Properties predicted by machine learning for known or invented materials.

We ran ML-r2SCAN+rVV10 on amorphous Mg31Se69 (remark: a learned potential made the glass) and found that its energy of formation ΔEf is -0.70 eV per atom. When a-SiO₂/a-HfO₂ (oxide layer: 50% Ca + 50% Ti) is calculated with ML-DFT-r2SCAN (remark: a learned potential made the glass; this method failed a lab check; the HfO2 is largely crystalline), the change in threshold voltage is -0.442 V. We ran ML-DFT-HSE06 on K₂Sb₄O₁₁ (space group Pmma) and found that its optical permittivity ε_opt is 3.17. We ran ML-r2SCAN+rVV10 on a PtIn₂(110)/TiSi(001) stack, fit 4 (remark: this method failed a lab check) and found that its ideal work of separation (W_sep) is 2.09 J/m^2. When the YPt₂/AlN(0001) contact is calculated with ML-r2SCAN with HSE06 band edges (remark: this method failed a lab check), the electron injection barrier is 3.08 eV. When P213 RhSi(110) on Pm-3m ZrRu(110), fit 2 is calculated with ML-r2SCAN+rVV10 (remark: this method failed a lab check), the ideal work of separation (W_sep) is 3.87 J/m^2. When the NaTmS₂(101̄4)/TiCoSb(110) heterointerface is calculated with ML-r2SCAN+rVV10 with HSE06 band edges (remark: 4f levels left out), the barrier height for holes going from NaTmS₂ to TiCoSb is -1.91 eV. We ran an ML model of a dielectric-dependent hybrid with spin–orbit coupling on the SrₓPb₁₋ₓHfO₃ (x = 0.5)/SrZrO₃ heterojunction, pseudomorphic on SrZrO₃(001) (remark: this method failed a lab check) and found that its barrier height for electrons going from Sr₀.₅Pb₀.₅HfO₃ to SrZrO₃ is 0.50 eV.